Machine-learning estimates, not calculations

## Zr3O(0001) on Si2N2O(100)
ML-predicted r2SCAN+rVV10 results
remark: this method failed a lab check: work of separation
ideal work of separation: 4.02 J/m²

## Ag2GeS3(100) on CuAlS2(101)
ML-predicted r2SCAN+rVV10 results
ideal work of separation: 0.43 J/m²